# A fitted model's guesses for known or invented materials (not simulated directly)

## orthorhombic MgSnSb₂ [Pna2₁]
ML-r2SCAN+rVV10 and HSE06 results
static dielectric constant κ: 12.4

## Cu3Al13Te26H10 [R-3m]
ML-r2SCAN results
static dielectric constant κ: 11.4

## orthorhombic KDyCdTe₃ [Cmcm]
ML-r2SCAN and r2SCAN+rVV10 results
static dielectric constant κ: 12.9

## triclinic NaCaPO₄ [P1]
ML-r2SCAN+U and HSE06 results
static dielectric constant κ: 8.2

## triclinic ZnGa₂Te₂Se₄S [P1̄]
ML-r2SCAN and r2SCAN+rVV10 results
static dielectric constant κ: 15.2

## tetragonal LaYCrO₆ [P4/nmm]
ML-r2SCAN results
static dielectric constant κ: 17.7

## BaCoOSe [Cmcm]
ML-r2SCAN and HSE06 results
static dielectric constant κ: 13.9

## triclinic FeSb₂F₁₂ [P1̄]
ML-r2SCAN+U+rVV10 and HSE06 results
static dielectric constant κ: 4.65

## triclinic Sr₂CoIrO₆ [P1̄]
ML-r2SCAN+U and HSE06 results
static dielectric constant κ: 21.3

## orthorhombic PtSnO₄(CO₂) [Pbcm]
ML-r2SCAN results
static dielectric constant κ: 9.1

## tetragonal NbCrO₄ [I4₁md]
ML-r2SCAN, with HSE06's ε∞ results
static dielectric constant κ: 54.3

## rhombohedral Rb₄CeAc₃S₈ [R3̄m]
ML-r2SCAN results
static dielectric constant κ: 11.3

## monoclinic Fe₂C₂N₃H₃O₅ [C2/c]
ML-r2SCAN+U and HSE06 results
static dielectric constant κ: 6.42

## triclinic Ga₄Cu₃GeAs₉S₃ [P1̄]
ML-PBEsol+U results
static dielectric constant κ: 15.5

## orthorhombic SrCu₃O₄ [Cmmm]
ML-PBEsol+U results
static dielectric constant κ: 11.9

## La3CdAlS7 [P63]
ML-r2SCAN results
static dielectric constant κ: 17.8

## Be2CoHgF8 [P-4]
ML-r2SCAN+U and HSE06 results
static dielectric constant κ: 6.49

## orthorhombic Al₄Sb₂Te₃ [Imm2]
ML-r2SCAN and r2SCAN+rVV10 results
static dielectric constant κ: 10.6

## cubic NaCl [Fm3̄m]
ML-r2SCAN and r2SCAN+rVV10 results
static dielectric constant κ: 5.30

## SrIn2O4 [Fd-3m]
ML-r2SCAN results
static dielectric constant κ: 9.8

## monoclinic Sr₂Ta₂O₇ [C2/m]
ML-r2SCAN results
static dielectric constant κ: 8.0

## monoclinic Ba₂Hf₃O₈ [C2/m]
ML-r2SCAN and r2SCAN+rVV10 results
static dielectric constant κ: 14.7

## monoclinic Cu₂In₂Te₃S [C2]
ML-r2SCAN results
static dielectric constant κ: 14.3

## Na4AlSe6 [C2]
ML-r2SCAN and r2SCAN+rVV10 results
static dielectric constant κ: 10.3

## cubic NaLi₃O₂ [Ia3̄]
ML-PBEsol+U results
static dielectric constant κ: 8.0

## Y8Sc23CrO48 [P2]
ML-r2SCAN results
static dielectric constant κ: 16.2

## Y2Ho2CrPbS8 [P-1]
ML-r2SCAN results
static dielectric constant κ: 21.6

## tetragonal BeAlBS₄ [I4̄]
ML-r2SCAN results
static dielectric constant κ: 7.4

## tetragonal SrAu₂S₄ [I4₁/a]
ML-r2SCAN results
static dielectric constant κ: 11.2

## orthorhombic K₂ZnZrSe₄ [Pmn2₁]
ML-r2SCAN results
static dielectric constant κ: 9.1

## RbKTeO3 [P-3]
ML-r2SCAN0 results
static dielectric constant κ: 6.6

## Y2GeO5 [C2/c]
ML-r2SCAN results
static dielectric constant κ: 11.1